OK so Sr0.05Pb0.95Se has an ML-estimated band-gap energy of 0.19 electron volts.

Quick answer: GaCd2NaS4 has a room-temperature ML-estimated energy gap of 2.90 eV.

What's the ML-estimated band gap energy of WO0.27Se1.73? It's 0.74 eV.

pretty sure the ML-estimated band-gap energy of V4Na2BaO12 is 2.64 eV